According to an ML model of a dielectric-dependent hybrid with spin–orbit coupling, the β-(Al0.125Ga0.875)2O3/β-Ga2O3 heterojunction, strained to β-Al1.5In0.25Ga0.25O3 (001) (remark: this method failed a lab check) has a valence band offset Ev(β-Al0.25Ga1.75O3) − Ev(β-Ga2O3) of -0.01 eV.
At the ML model of a dielectric-dependent hybrid with spin–orbit coupling level, PbTiO3/PbHf0.5Ti0.5O3 on NaSbO3(001) (remark: this method failed a lab check) shows a valence band offset Ev(PbTiO3) − Ev(PbHf0.5Ti0.5O3) of 0.12 eV.
According to an ML model of a dielectric-dependent hybrid with spin–orbit coupling, the β-(Al0.375Ga0.625)2O3/β-Al1.5In0.25Ga0.25O3 heterojunction, strained to β-In0.25Ga1.75O3 (−201) (remark: this method failed a lab check) has a valence band offset Ev(β-Al0.75Ga1.25O3) − Ev(β-Al1.5In0.25Ga0.25O3) of 0.14 eV.
According to an ML model of a dielectric-dependent hybrid with spin–orbit coupling, the β-(Al0.75In0.25)2O3/β-Al1.25In0.25Ga0.5O3 heterojunction, strained to β-Al0.5Ga1.5O3 (001) (remark: this method failed a lab check) has a valence band offset Ev(β-Al1.5In0.5O3) − Ev(β-Al1.25In0.25Ga0.5O3) of 0.00 eV.